Estimates for ideal, clean interfaces

[ML-estimated r2SCAN+rVV10] I4/mmm NbGa3(001) on Pm-3m SrTiO3(100) (remark: this method failed a lab check: work of separation): work of separation = 2.4 J/m²
[ML-estimated r2SCAN+rVV10] tetragonal Cu2ZnGeS4 (001) covered by cubic LaRh2 (100) (remark: this method failed a lab check: work of separation): work of separation = 2.2 J/m²